Estimated by a model fitted to DFT

{"formula": "tetragonal YSi2(001)/hexagonal PtSn(10-11) interface", "xc": "ML-estimated r2SCAN+rVV10", "work of separation [J/m²]": 2.8}
{"formula": "body-centered cubic Ta(110)/monoclinic CaTiSiO5(100) interface", "xc": "ML-estimated r2SCAN+rVV10", "remark": "this method failed a lab check: work of separation", "work of separation [J/m²]": 2.17}
{"formula": "orthorhombic ZrSi(010)/tetragonal Nb5Se4(110) interface", "xc": "ML-estimated r2SCAN+rVV10", "work of separation [J/m²]": 1.42}
{"formula": "tetragonal Zr3Te(110)/hexagonal NbAu2(10-11) interface", "xc": "ML-estimated r2SCAN+rVV10", "work of separation [J/m²]": 3.8}